Neural-network predictions for known or invented materials (not simulated directly).

Task: estimate the ML-r²SCAN+U result for MgNi3B4O10 (Cm).
Answer: electron effective mass m* 23.1 m_e